Task: estimate the ML-DFT (r2SCAN) result for Na2HF (space group #166).
Answer: isotope-pure κph at room temperature, averaged over directions (BTE, r2SCAN) 3.9 W/mK

Task: estimate the ML-DFT (r2SCAN) result for ZnHg2AlTe4 (space group #33) (temperature: 300).
Answer: isotope-pure κph at room temperature, averaged over directions (BTE, r2SCAN) 0.60 W/mK

Task: estimate the ML-DFT (r2SCAN) result for FeGa2Al (space group #113) (temperature: 300).
Answer: isotope-pure κph at room temperature, averaged over directions (BTE, r2SCAN) 6.1 W/mK

Task: estimate the ML-DFT (r2SCAN) result for CuP2O6 (space group #53) (at 300 kelvin).
Answer: isotopically pure κph 4.4 W/mK

Q: What does ML-DFT (r2SCAN) give for Ca3Gd2AlRhO9 (space group P21) (at 300 K)?
A: The isotopically pure κph is 2.42 W/mK.

Q: What does ML-r²SCAN+rVV10 give for FrAcPo2 (space group R-3m) (temperature: 300)?
A: The isotope-pure κph at room temperature, averaged over directions (BTE, r2SCAN) is 1.34 W/mK.

Q: What does ML-r²SCAN+rVV10 give for NaVO3 (space group #15) (temperature: 300)?
A: The isotope-pure κph at room temperature, averaged over directions (BTE, r2SCAN) is 1.50 W/mK.

Task: estimate the ML-DFT (r2SCAN) result for Sr6Mg3CdP4Se4 (space group P-1) (at 300 K).
Answer: isotopically pure κph 2.04 W/mK

Q: What does ML-DFT (r2SCAN) give for MgSnN2 (space group #92) (temperature: 300)?
A: The isotope-pure κph at room temperature, averaged over directions (BTE, r2SCAN) is 40 W/mK.

Task: estimate the ML-DFT (r2SCAN) result for Y3ScSe6 (space group #25) (temperature: 300).
Answer: isotope-pure κph at room temperature, averaged over directions (BTE, r2SCAN) 2.62 W/mK

Q: What does ML-DFT (r2SCAN) give for LiAlB4C4 (space group #64) (at 300 kelvin)?
A: The isotopically pure κph is 40 W/mK.

Task: estimate the ML-DFT (r2SCAN) result for AgHgPdF6 (space group #15) (at 300 kelvin).
Answer: isotopically pure κph 0.93 W/mK